These calculated values have been blurred a little, so none is exact

Q: What does approximate hybrid DFT (HSE06) give for P on Si's site next to Zn on Si's site in diamond cubic Si (Fd-3m) (remark: at or just beyond a band edge in HSE06)?
A: The (+1/0) level relative to the valence band maximum is 0.36 eV.